Surrogate-model predictions

Calculations on Co(111) (Fm-3m) covered by W5Si3(101) (I4/mcm) with estimated r2SCAN+rVV10 yield an ideal work of separation (W_sep) of 4.5 J m-2.
Calculations on Zr(0001) on C-ended W2C(110) (ζ-Fe2N structure) with estimated r2SCAN+rVV10 (remark: this method has passed no lab check, and failed one on pairs that react) yield a separation work of 5 J m-2.
Calculations on Im-3m K(111) on Fm-3m BaF2(111) with estimated r2SCAN+rVV10 (remark: this method failed a lab check: work of separation) yield an ideal work of separation (W_sep) of 0.3 J m-2.
With estimated r2SCAN+rVV10, we obtain for Pt2Ge(10-10) (P-62m) covered by ZrMo2(100) (Fd-3m) an ideal work of separation (W_sep) of 4.9 J m-2.
With estimated r2SCAN+rVV10, we obtain for SnS2(0001) (P-3m1) covered by Ti2InN(0001) (P6_3/mmc) (remark: this method failed a lab check: work of separation) an ideal work of separation (W_sep) of 4.2 J m-2.
Calculations on the interface between NiAl(110) and N-terminated Ti3AlN(001) with estimated r2SCAN+rVV10 (remark: this method has passed no lab check, and failed one on pairs that react) yield a separation work of 2.7 J m-2.
Calculations on AlN(11-20) (P6_3mc) covered by TbMg(110) (Pm-3m) with estimated r2SCAN+rVV10 (remark: this method failed a lab check: work of separation) yield an ideal work of separation (W_sep) of 1.9 J m-2.
Calculations on SrSe(100) (Fm-3m) covered by AuSn(10-11) (P6_3/mmc) with estimated r2SCAN+rVV10 (remark: this method failed a lab check: work of separation) yield an ideal work of separation (W_sep) of 0.7 J m-2.
With estimated r2SCAN+rVV10, we obtain for TaGe2(0001) (P6_222) covered by TaB2(10-11) (P6/mmm) an ideal work of separation (W_sep) of 3.1 J m-2.
With estimated r2SCAN+rVV10, we obtain for Nb3Te4(10-10) (P6_3/m) covered by ScAs(100) (Fm-3m) an ideal work of separation (W_sep) of 1 J m-2.
With estimated r2SCAN+rVV10, we obtain for SrTiO3(110) (Pm-3m) covered by RbAu(110) (Pm-3m) an ideal work of separation (W_sep) of 0.9 J m-2.
With estimated r2SCAN+rVV10, we obtain for P-6m2 WN(10-10) on I4/mcm TiSb2(110) an ideal work of separation (W_sep) of 1.7 J m-2.
Calculations on P63/mmc Cr2AlC(10-10) on I-42d CuInS2(101) with estimated r2SCAN+rVV10 (remark: this method failed a lab check: work of separation) yield an ideal work of separation (W_sep) of 1.4 J m-2.
With estimated r2SCAN+rVV10, we obtain for MgAu(110) (Pm-3m) covered by FePt(101) (P4/mmm) an ideal work of separation (W_sep) of 3 J m-2.
With estimated r2SCAN+rVV10, we obtain for Si(110) (Fd-3m) covered by La2BiO2(103) (I4/mmm) (remark: this method failed a lab check: work of separation) an ideal work of separation (W_sep) of 1.7 J m-2.
Calculations on ZnGeAs2(110) (I-42d) covered by ScGe2(021) (Cmcm) with estimated r2SCAN+rVV10 (remark: this method failed a lab check: work of separation) yield an ideal work of separation (W_sep) of 1.5 J m-2.
Calculations on ZnAl2O4(100) (Fd-3m) covered by Ag(100) (Fm-3m) with estimated r2SCAN+rVV10 (remark: this method failed a lab check: work of separation) yield an ideal work of separation (W_sep) of 1.1 J m-2.
Calculations on ZrS2(0001) (P-3m1) covered by SrSi6N8(010) (Imm2) with estimated r2SCAN+rVV10 yield an ideal work of separation (W_sep) of 0.3 J m-2.
With estimated r2SCAN+rVV10, we obtain for Au(110) (Fm-3m) covered by TiSi2(010) (Fddd) an ideal work of separation (W_sep) of 2.6 J m-2.
With estimated r2SCAN+rVV10, we obtain for Ir(110) (Fm-3m) covered by MnSb(10-10) (P6_3/mmc) an ideal work of separation (W_sep) of 3.5 J m-2.
Calculations on AlN(11-20) (P6_3mc) covered by Hf(10-10) (P6_3/mmc) with estimated r2SCAN+rVV10 (remark: this method failed a lab check: work of separation) yield an ideal work of separation (W_sep) of 2.6 J m-2.
With estimated r2SCAN+rVV10, we obtain for Ba2ZnO3(001) (C2/c) covered by Cu2ZnGeSe4(001) (I-42m) an ideal work of separation (W_sep) of 0.8 J m-2.
With estimated r2SCAN+rVV10, we obtain for Sc5Ge3(0001) (P6_3/mcm) covered by CoAl(110) (Pm-3m) an ideal work of separation (W_sep) of 2.7 J m-2.
With estimated r2SCAN+rVV10, we obtain for I4/mmm Y2BiO2(101) on P63/mcm Zr5Si3(0001) an ideal work of separation (W_sep) of 2.3 J m-2.